In the case of PtB4O7, the room-temperature ML-estimated linear thermal expansion coefficient is 5.6 10⁻⁶/K. Sample: Ti6Si2Te. Known ML-estimated thermal expansion coefficient: 10.1 10⁻⁶/K.